Estimates, from a fitted model

ML-estimated elastic constant C44 [GPa]
CsSm3Cr2O8(OH)6: 20
CMo: 250
KCsSeO4: 10
O7Pr2Tc2: 76
GaBiO4: 80
MgPd0.25Zn1.75: 31
Pt0.3Rh0.7: 160
Ba3Cl3F4ISr: 23
MgNb2O9Sn3: 32
Br3O6Sr3W: 22
Fe0.14Ni0.86: 130
Al2CNi2Tb: 68
Br8SrZn3: 8
KDy2NiCl9: 10
NaCdF3: 18
Ti0.8Zr0.2 [P6_3/mmc]: 38